HgCo2O4 (space group Fd-3m) / ML-r²SCAN+U / predicted band gap with SOC: 1.47 eV